Estimated by a model fitted to DFT

According to surrogate r2SCAN+rVV10, hexagonal Cd (10-11) on a body-centered tetragonal In (001) substrate has a separation work of 1.04 J/m2.

At the surrogate r2SCAN+rVV10 level, Im-3m Cs(111) on Fm-3m Ni(111) shows a separation work of 0.9 J/m2.

At the surrogate r2SCAN+rVV10 level, tetragonal ZnGeP2 (100) on a tetragonal SrMoO4 (001) substrate shows a separation work of 0.47 J/m2.

At the surrogate r2SCAN+rVV10 level, Pnma IrGe(101) on Fm-3m CaO(100) (remark: this method failed a lab check: work of separation) shows a separation work of 0.95 J/m2.

At the surrogate r2SCAN+rVV10 level, P-3m1 PtSe2(0001) on P-3m1 Ta2C(01-11) shows a separation work of 1.66 J/m2.

According to surrogate r2SCAN+rVV10, tetragonal Nb3Si (100) on a pyrochlore Bi2Ir2O7 (100) substrate has a separation work of 3.69 J/m2.

According to surrogate r2SCAN+rVV10, Pm-3m AuZn(110) on Imma Zn2SnO4(010) [spinel (110)] (remark: this method failed a lab check: work of separation) has a separation work of 2.44 J/m2.

According to surrogate r2SCAN+rVV10, orthorhombic SrCaGe (001) on a cubic Rb2S (111) substrate has a separation work of 0.42 J/m2.

At the surrogate r2SCAN+rVV10 level, cubic La2O3 (110) on an orthorhombic RuSb2 (110) substrate shows a separation work of 0.8 J/m2.

At the surrogate r2SCAN+rVV10 level, cubic ScS (100) on a cubic GaP (100) substrate (remark: this method failed a lab check: work of separation) shows a separation work of 1.34 J/m2.

At the surrogate r2SCAN+rVV10 level, antifluorite Na2O (111) on a β-Lu2Si2O7 (010) substrate shows a separation work of 1.49 J/m2.

According to surrogate r2SCAN+rVV10, Fe(110) on TiSi2(010) (C49 structure) (remark: this method has passed no lab check, and failed one on pairs that react) has an ideal work of separation (W_sep) of 3.93 J/m2.

According to surrogate r2SCAN+rVV10, Pm-3m AuZn(111) on Fm-3m K2Te(111) (remark: this method failed a lab check: work of separation) has a separation work of 0.6 J/m2.

According to surrogate r2SCAN+rVV10, monoclinic ScNbO4 (010) on a cubic BAs (110) substrate has a separation work of 0.55 J/m2.

According to surrogate r2SCAN+rVV10, anti-Ruddlesden-Popper Ca4P2O (001) on a tetragonal AuI (001) substrate has a separation work of 0.4 J/m2.

According to surrogate r2SCAN+rVV10, orthorhombic BaZnOS (001) on a trigonal SnSe2 (0001) substrate has a separation work of 0.35 J/m2.

According to surrogate r2SCAN+rVV10, B2 TiRe (110) on a cubic ZrIr3 (110) substrate has a separation work of 5.86 J/m2.

At the surrogate r2SCAN+rVV10 level, hexagonal Nb2AlC (0001) on a hexagonal Zn (10-10) substrate shows a separation work of 3.57 J/m2.

According to surrogate r2SCAN+rVV10, Pm-3n Nb3Ge(111) on P42/nmc ZrO2(101) (remark: this method failed a lab check: work of separation) has a separation work of 1.97 J/m2.

At the surrogate r2SCAN+rVV10 level, C40 NbGe2 (0001) on a zinc-blende ZnTe (100) substrate (remark: this method failed a lab check: work of separation) shows a separation work of 1.21 J/m2.

At the surrogate r2SCAN+rVV10 level, C2/c BiO2(100) on Fddd BaAu2P4(001) shows a separation work of 1.26 J/m2.

At the surrogate r2SCAN+rVV10 level, orthorhombic Ru5Si3 (100) on a cubic KZnF3 (100) substrate (remark: this method failed a lab check: work of separation) shows a separation work of 1.02 J/m2.

According to surrogate r2SCAN+rVV10, monoclinic NbAs2 (001) on a tetragonal Ti2N (110) substrate has a separation work of 4.46 J/m2.

According to surrogate r2SCAN+rVV10, monoclinic NbAs2 (20-1) on a fcc Pd (100) substrate has a separation work of 3.39 J/m2.

According to surrogate r2SCAN+rVV10, antiperovskite Ti3InN (100) on a cubic BaSnO3 (100) substrate (remark: this method failed a lab check: work of separation) has a separation work of 3.95 J/m2.

At the surrogate r2SCAN+rVV10 level, P63/m LaBr3(10-10) on R3m ZrCl2(0001) shows a separation work of 0.21 J/m2.

At the surrogate r2SCAN+rVV10 level, cubic ScAl3 (110) on a trigonal CaCd2Sb2 (0001) substrate (remark: this method failed a lab check: work of separation) shows a separation work of 1.47 J/m2.

According to surrogate r2SCAN+rVV10, CsCl-type YbIn (110) on a cubic ScAuSn (110) substrate (remark: this method failed a lab check: work of separation) has a separation work of 2.29 J/m2.

According to surrogate r2SCAN+rVV10, tetragonal WSi2 (101) on a hexagonal LiPd (10-11) substrate has a separation work of 2.86 J/m2.

At the surrogate r2SCAN+rVV10 level, Ca(001) on BaO-ended BaZrO3(001) (cubic perovskite structure) (remark: this method failed a lab check: a work of adhesion's change between two substrates) shows an ideal work of separation (W_sep) of 0.6 J/m2.

According to surrogate r2SCAN+rVV10, cubic LiBr (100) on a trigonal SnS2 (0001) substrate has a separation work of 0.17 J/m2.

According to surrogate r2SCAN+rVV10, rhombohedral PdCoO2 (01-15) on a cubic ScPt3 (100) substrate has a separation work of 3.14 J/m2.